cobalticyanic acid (CoC6N6H3) [No. 162] by ML-DFT (r2SCAN) -> ε_elec from r2SCAN 2.61
MnW7Si16O48 [C2] by ML-r2SCAN+U and HSE06 -> optical permittivity ε_opt 3.23
Ba3Fe2V4O14F2 [No. 12] by ML-hybrid DFT (HSE06) -> optical permittivity ε_opt 3.68
SrCa3Co8O16 [No. 61] by ML-hybrid DFT (HSE06) -> optical permittivity ε_opt 5.04